1. Ac3Bi3P2O12 (space group Cmc21): ML-r2SCAN, with HSE06's ε∞ static dielectric constant 19.8
2. hexagonal hafnium germanate (HfGeO4) (space group P6_422, No. 181): ML-PBE0 static dielectric constant 8.0
3. Sr(SCN)2 (space group C2/c): ML-r2SCAN meta-GGA static dielectric constant 6.42
4. orthorhombic Sr6Fe(AlN2)2N3 (space group P2_12_12, No. 18): ML-r2SCAN and PBEsol+U static dielectric constant 17.7
5. orthorhombic Sr2La2O5 (space group Cmce, No. 64): ML-HSE06 hybrid DFT static dielectric constant 30.2
6. orthorhombic MgCdPdO4 (space group Imma, No. 74): ML-r2SCAN meta-GGA static dielectric constant 10.6
7. cubic Bi6Pb3C4O24 (space group Pa-3, No. 205): ML-r2SCAN meta-GGA static dielectric constant 31.9
8. triclinic Sr6Zn4B6IrO21 (space group P1, No. 1): ML-PBEsol+U static dielectric constant 10.6
9. trigonal V2Se2S3O3F2 (space group P3m1, No. 156): ML-r2SCAN meta-GGA static dielectric constant 9.6
10. trigonal BaCo2Cl6 (space group P-31m, No. 162): ML-r2SCAN+U and HSE06 static dielectric constant 7.1
11. tetragonal NiPtO4 (space group P4_122, No. 91): ML-r2SCAN, with HSE06's ε∞ static dielectric constant 13.2
12. UO3 (space group C2/m): ML-r2SCAN and r2SCAN+rVV10 static dielectric constant 15.8
13. orthorhombic Ba2MoO4 (space group Pbca, No. 61): ML-r2SCAN+U and HSE06 static dielectric constant 21.3
14. orthorhombic Li10Lu10O19 (space group Imm2, No. 44): ML-r2SCAN meta-GGA static dielectric constant 17.4
15. rhombohedral Li2Ga7 (space group R3m, No. 160): ML-r2SCAN meta-GGA static dielectric constant 33.5
16. monoclinic HgSi(PO4)2 (space group C2/m, No. 12): ML-HSE06 hybrid DFT static dielectric constant 7.9
17. tetragonal ordered CaPbZr0.5Ti1.5O6 (space group P4, No. 75): ML-r2SCANh static dielectric constant 81
18. trigonal Sc2InF9 (space group P-3m1, No. 164): ML-r2SCAN meta-GGA static dielectric constant 6.37
19. tetragonal CuMg2GaSe4 (space group I-4, No. 82): ML-r2SCAN and r2SCAN+rVV10 static dielectric constant 8.4
20. trigonal TbY3V4O16 (space group P-3m1, No. 164): ML-r2SCAN meta-GGA static dielectric constant 12.5
21. monoclinic TaNb2Co6O12 (space group P2_1, No. 4): ML-PBEsol+U static dielectric constant 20.7
22. Bi4MgO9 (space group P2/c): ML-r2SCAN meta-GGA static dielectric constant 23.3
23. orthorhombic TlNTeF2 (space group Pnma, No. 62): ML-r2SCAN meta-GGA static dielectric constant 19.9
24. monoclinic Al2Ga2S9 (space group P2_1/c, No. 14): ML-r2SCAN and r2SCAN+rVV10 static dielectric constant 7.8